ML estimates for materials that may not exist (not first-principles results):

When a substitutional Cl impurity at the O site in Np(PO$_{4}$)F (P2$_{1}$/c) is calculated with ML-r2SCAN with HSE06 band edges (remark: further charges may be stable), the ε(+1/0) − E$_{v}$ is 2.6 eV.

When a vacant Ge site in MgGeTe$_{2}$ (I$\bar{4}$2d) is calculated with ML-r2SCAN with HSE06 band edges (remark: further charges may be stable), the ε(+1/0) − E$_{v}$ is 0.1 eV.

When a substitutional O impurity at the Sb site in SrCuSbS$_{3}$ (Pbam) is calculated with ML-r2SCAN with HSE06 band edges (remark: further charges may be stable), the ε(+1/0) − E$_{v}$ is 0.4 eV.

When interstitial O in YZr$_{4}$O$_{3}$N$_{3}$I$_{4}$ (Pmm2) is calculated with ML-DFT-HSE06 (remark: further charges may be stable), the ε(+1/0) − E$_{v}$ is 0.1 eV.

When interstitial Ga in ordered Ga$_{0.875}$Al$_{0.125}$N (Cm) is calculated with ML-DFT-HSE06 (remark: further charges may be stable), the ε(+1/0) − E$_{v}$ is 3.5 eV.

We ran ML-r2SCAN with HSE06 band edges on a substitutional F impurity at the O site in double perovskite Ba$_{2}$ZnMoO$_{6}$ (remark: further charges may be stable) and found that its ε(+1/0) − E$_{v}$ is 3.1 eV.

When a substitutional F impurity at the Se site in ordered Hg$_{0.5}$Zn$_{0.5}$Se (Pna2$_{1}$) is calculated with ML-DFT-HSE06 (remark: further charges may be stable), the ε(+1/0) − E$_{v}$ is 1.1 eV.

When a substitutional Ni impurity at the Mg site in Mg$_{2}$ZnSeS$_{2}$ (Cmc2$_{1}$) is calculated with ML-DFT-HSE06 (remark: further charges may be stable), the ε(+1/0) − E$_{v}$ is 0.3 eV.

When a vacant Mg site in YMgCrS$_{4}$ (Imma) is calculated with ML-r2SCAN+rVV10 with HSE06 band edges (remark: further charges may be stable), the ε(+1/0) − E$_{v}$ is 0.6 eV.

When O vacancy in K3IO5 (Cmcm) is calculated with ML-DD-RSH-CAM (remark: further charges may be stable), the ε(+1/0) − E$_{v}$ is 3.3 eV.

We ran ML-r2SCAN+rVV10 with HSE06 band edges on interstitial S in NaBaBS$_{3}$ (P2$_{1}$/c) (remark: further charges may be stable) and found that its ε(+1/0) − E$_{v}$ is 0.4 eV.

When Se on O's site in TlHCO2 (Pnna) is calculated with ML-DD-RSH-CAM (remark: further charges may be stable), the ε(+1/0) − E$_{v}$ is 1.6 eV.

We ran ML-DFT-HSE06 on a substitutional Mg impurity at the Cd site in Cu$_{2}$CdGeTe$_{2}$Se$_{2}$ (C2) (remark: further charges may be stable) and found that its ε(+1/0) − E$_{v}$ is 0.0 eV.

We ran ML-DFT-HSE06 on a U-on-Ce antisite defect in Ce$_{2}$Y$_{2}$UO$_{10}$ (R$\bar{3}$m) (remark: further charges may be stable) and found that its ε(+1/0) − E$_{v}$ is 2.3 eV.

When Cl on O's site in Ba2CaMoO6 (I4/m) is calculated with ML-r2SCAN with HSE06 band edges (remark: further charges may be stable), the ε(+1/0) − E$_{v}$ is 3.0 eV.

We ran ML-r2SCAN+rVV10 with HSE06 band edges on a substitutional F impurity at the S site in PdGeS$_{3}$ (C2/m) (remark: further charges may be stable) and found that its ε(+1/0) − E$_{v}$ is 1.5 eV.